Estimated by a model fitted to DFT

- P4/nmm TaMoN(001) on I4/mcm Zr2Si(211): ML-estimated r²SCAN+rVV10 work of separation 2.5 J/m2
- RbHoS2(0001) (R-3m) with a Sr3GeO(100) (Pnma) overlayer: ML-estimated r²SCAN+rVV10 work of separation 0.9 J/m2
- R-3m Bi(0001) on Im-3m Nb(110): ML-estimated r²SCAN+rVV10 work of separation 1.5 J/m2
- Sr2Ge(001) (Pnma) with a SrZn2P2(10-11) (P-3m1) overlayer: ML-estimated r²SCAN+rVV10 work of separation 0.8 J/m2
- P4/nmm Ba2OTe(001) on Fm-3m TmN(100): ML-estimated r²SCAN+rVV10 work of separation 0.4 J/m2
- Li(110) on NbN(001) (rock salt structure): ML-estimated r²SCAN+rVV10 (remark: this method has passed no lab check, and failed one on pairs that react) work of separation 1.7 J/m2
- NaBr(100) (Fm-3m) with a CuRhO2(01-12) (R-3m) overlayer: ML-estimated r²SCAN+rVV10 work of separation 0.6 J/m2
- I-43d Cu15Si4(110) on Pm-3m LuPd(110): ML-estimated r²SCAN+rVV10 work of separation 3.2 J/m2
- SrGeTeO6(11-20) (P312) with a PtTe(0001) (R-3m) overlayer: ML-estimated r²SCAN+rVV10 (remark: this method failed a lab check: work of separation) work of separation 0.7 J/m2
- BaCO3(100) (Pnma) with a Ru(0001) (P63/mmc) overlayer: ML-estimated r²SCAN+rVV10 (remark: this method failed a lab check: work of separation) work of separation 0.9 J/m2
- MgTiO3(10-14) (R-3) with a MnTiO3(10-14) (R-3) overlayer: ML-estimated r²SCAN+rVV10 work of separation 2 J/m2
- BaMg2Sb2(0001) (P-3m1) with a Ba3P2O8(0001) (R-3m) overlayer: ML-estimated r²SCAN+rVV10 work of separation 0.5 J/m2